ML estimates for known or invented materials.

With ML-r²SCAN, we obtain for the (100) surface plane of monoclinic Hf3Sr2O8 (C2/m, no. 12) an ionization potential of 3.62 eV.
Calculations on the (001) surface of GaRhSe3 (P1) with ML-r2SCAN+rVV10 yield an ionization potential of 5.48 eV.
Calculations on the (101) surface plane of orthorhombic Bi2Zr3C2O13 (Pnma, no. 62) with ML-r²SCAN yield an ionization potential of 6.33 eV.
Calculations on the (0001) surface plane of hexagonal IrAlO3 (P6_3/mmc, no. 194) with ML-r²SCAN yield an ionization potential of 5.30 eV.
Calculations on the (100) surface plane of orthorhombic TiCs2F5 (Pmmm, no. 47) with ML-r²SCAN yield an ionization potential of 2.07 eV.
With ML-r²SCAN, we obtain for the (110) surface of Cs2NaInH6 (Fm-3m) an ionization potential of 4.45 eV.
With ML-r²SCAN, we obtain for the (110) surface of LuBiThS4 (P4122) an ionization potential of 4.81 eV.
Calculations on the (011) surface plane of monoclinic ordered Hf0.25Zr0.75O2 (P2/c, no. 13) with ML-r²SCAN yield an ionization potential of 6.76 eV.
Calculations on the (102) surface plane of tetragonal Ti5PdRb2S12 (P4/n, no. 85) with ML-r²SCAN yield an ionization potential of 5.14 eV.
Calculations on the (210) surface plane of tetragonal ordered CdTe0.8Se0.2 (I-4, no. 82) with ML-r2SCAN+rVV10 yield an ionization potential of 5.61 eV.
Calculations on the (100) surface plane of monoclinic In2Ba4O7 (P2_1/c, no. 14) with ML-PBEsol yield an ionization potential of 4.05 eV.
Calculations on the (11-20) surface of Bi4In2S9 (P-3c1) with ML-r2SCAN+D4 yield an ionization potential of 5.51 eV.